Estimated by a model fitted to DFT

We ran surrogate r2SCAN+rVV10 on LaRh2(100) grown on PtSb(10-10) and found that its work of separation is 2.8 J/m².